Approximate values: calculated results with some random noise added.

For reference, the approximate HSE06 double acceptor level (-/2-) below E_c for the antimony-vacancy pair (Sb_Ge–V_Ge) in diamond-cubic germanium is 0.5 eV.
For the germanium-hydrogen pair (Ge_La–H_i) in hexagonal lanthanum oxide (#164) (remark: the host may rearrange around Ge_La–H_i(0)), the transition level (2+/0) below E_c expected from approximate HSE06 is 2.08 eV.
Checked the approximate HSE06 transition level (2+/0) below E_c for the chlorine-hydrogen pair (Cl_S–H_i) in 2H-molybdenum disulfide (#194) and got 1.02 eV.
Estimated donor level (+/0) below E_c for the boron-lithium pair (B_Ga–Li_Ga) in α-gallium nitride (remark: the host may rearrange around B_Ga–Li_Ga(+1)) (approximate HSE06): about 2.27 eV.
Note that the approximate HSE06 transition level (2+/0) below E_c for the germanium-germanium pair (Ge_La–Ge_La) in hexagonal lanthanum oxide is about 2.13 eV.
The acceptor level (0/-) below E_c that approximate HSE06 assigns to gallium on the arsenic site in zincblende gallium arsenide is 1.40 eV.
Going by approximate HSE06, the transition level (+/-) below E_c for the boron-nitrogen pair (B_Si–N_O) in hafnon (hafnium silicate) (remark: B_Si–N_O(+1) has rearranged away from the named sites) should be about 5.00 eV.
For the double acceptor level (-/2-) below E_c for the indium-lithium pair (In_Ga–Li_Ga) in beta-gallium oxide (#12), the approximate HSE06 value is 2.6 eV.
The approximate HSE06 double donor level (2+/+) below E_c for the gallium-silicon pair (Ga_Zr–Si_Zr) in m-zirconia (remark: the host may rearrange around Ga_Zr–Si_Zr(+1); the host may rearrange around Ga_Zr–Si_Zr(+2)) is about 5.03 eV.
The transition level (2+/0) below E_c for the bismuth-fluorine pair (Bi_Si–F_i) in diamond cubic silicon (#227), according to approximate HSE06, is 1.22 eV.
For N on O's site next to Si on Sc's site in cubic Sc2O3 (Ia-3), we find the approximate HSE06 transition level (5+/4+) below E_c to be about 4.97 eV.
Within the approximate HSE06 approximation, the transition level (2-/4-) below E_c for C on Al's site next to Mg on Al's site in alpha-Al2O3 (R-3c) (remark: C_Al–Mg_Al(-4) has rearranged away from the named sites; the host may rearrange around C_Al–Mg_Al(-4); C_Al–Mg_Al(-4) may not be converged) takes the value 1.78 eV.
Question: For the sodium-titanium pair (Na_Mg–Ti_Mg) in magnesium oxide (#225), what is the acceptor level (0/-) below E_c in approximate HSE06? Answer: 1.46 eV.
System: magnesium on the aluminum site in rhombohedral lanthanum aluminate; functional: approximate HSE06; donor level (+/0) below E_c: 4.7 eV.
Going by approximate HSE06, the donor level (+/0) below E_c for the carbon-phosphorus pair (C_Si–P_Si) in zincblende Si0.5Ge0.5 (ordered alloy phase) (remark: C_Si–P_Si(+1) can rearrange into a lower defect; C_Si–P_Si(0) can rearrange into a lower defect; at or just beyond a band edge in HSE06) should be about 0.1 eV.
The approximate HSE06 data give the donor level (+/0) below E_c for the germanium-scandium pair (Ge_Zr–Sc_Zr) in monoclinic zirconia (#14) (remark: the host may rearrange around Ge_Zr–Sc_Zr(+1)) as about 4.50 eV.
